Surrogate-model predictions

At the surrogate r2SCAN+rVV10 level, a Cd(0001) [P6_3/mmc]/Bi2O2S(021) [Pnnm] stack (remark: this method failed a lab check: work of separation) shows an interfacial work of separation of 0.51 J/m2. At the surrogate r2SCAN+rVV10 level, a ScPt(110) [Pm-3m]/Pt(100) [Fm-3m] stack shows an interfacial work of separation of 4.81 J/m2. At the surrogate r2SCAN+rVV10 level, a Pd20Te7(01-12) [R-3]/CuAu(001) [P4/mmm] stack shows an interfacial work of separation of 2.89 J/m2. According to surrogate r2SCAN+rVV10, a WB2(0001) [P6_3/mmc]/ThP(100) [Fm-3m] stack has an interfacial work of separation of 3.11 J/m2. At the surrogate r2SCAN+rVV10 level, Fm-3m NdS(100) on Cmcm BaCu4S3(010) (remark: this method failed a lab check: work of separation) shows an interfacial work of separation of 0.84 J/m2. According to surrogate r2SCAN+rVV10, a SrMoO4(001) [I4_1/a]/Bi2GeO5(110) [Cmc2_1] stack has an interfacial work of separation of 0.65 J/m2. According to surrogate r2SCAN+rVV10, Pnnm FeP2(101) on Pnnm OsP2(101) has an interfacial work of separation of 3.92 J/m2. According to surrogate r2SCAN+rVV10, a SrPd5(0001) [P6/mmm]/CaHBr(001) [P4/nmm] stack (remark: this method failed a lab check: work of separation) has an interfacial work of separation of 0.56 J/m2. According to surrogate r2SCAN+rVV10, Pb(111) on Si2N2O(010) (sinoite structure) (remark: this method failed its lab check) has an interfacial work of separation of 0.82 J/m2. According to surrogate r2SCAN+rVV10, a Hf3Ge2(100) [P4/mbm]/CdAs2(110) [I4_122] stack (remark: this method failed a lab check: work of separation) has an interfacial work of separation of 2.11 J/m2. At the surrogate r2SCAN+rVV10 level, a TaIrTe4(001) [Pmn2_1]/ScSi(010) [Cmcm] stack shows an interfacial work of separation of 1.07 J/m2. According to surrogate r2SCAN+rVV10, a Cu(111) [Fm-3m]/MnAs(10-10) [P6_3/mmc] stack has an interfacial work of separation of 1.98 J/m2. At the surrogate r2SCAN+rVV10 level, an IrSi(101) [Pnma]/MgPd(110) [Pm-3m] stack shows an interfacial work of separation of 2.97 J/m2. According to surrogate r2SCAN+rVV10, a Pt5Se4(001) [P2_1/c]/ZrSe3(001) [P2_1/m] stack (remark: this method failed a lab check: work of separation) has an interfacial work of separation of 0.57 J/m2. According to surrogate r2SCAN+rVV10, a Sb2Te3(0001) [R-3m]/CdF2(110) [Fm-3m] stack has an interfacial work of separation of 0.39 J/m2. According to surrogate r2SCAN+rVV10, an AgAlTe2(110) [I-42d]/MgI2(0001) [P-3m1] stack has an interfacial work of separation of 0.16 J/m2. According to surrogate r2SCAN+rVV10, a Ta(100) [Im-3m]/HfW2(110) [Fd-3m] stack has an interfacial work of separation of 5.37 J/m2. At the surrogate r2SCAN+rVV10 level, a ZnTe(110) [F-43m]/SiSe2(010) [Ibam] stack shows an interfacial work of separation of 0.17 J/m2. At the surrogate r2SCAN+rVV10 level, P-3m1 CaZn2As2(0001) on Fm-3m SrS(100) shows an interfacial work of separation of 0.59 J/m2. At the surrogate r2SCAN+rVV10 level, a Li(110) [Im-3m]/Nb21S8(110) [I4/m] stack shows an interfacial work of separation of 2.03 J/m2. According to surrogate r2SCAN+rVV10, Pmn21 TaIrTe4(001) on P-3m1 Sb2Te(0001) has an interfacial work of separation of 0.31 J/m2. According to surrogate r2SCAN+rVV10, a TbMg(100) [Pm-3m]/LaZn(111) [Pm-3m] stack has an interfacial work of separation of 2.06 J/m2. At the surrogate r2SCAN+rVV10 level, a GaP(111)B [F-43m]/Cs2TeCl6(111) [Fm-3m] stack shows an interfacial work of separation of 0.45 J/m2. At the surrogate r2SCAN+rVV10 level, R-3m PtCoO2(0001) on R-3m Sr3V2O8(01-12) (remark: this method failed a lab check: work of separation) shows an interfacial work of separation of 1.68 J/m2.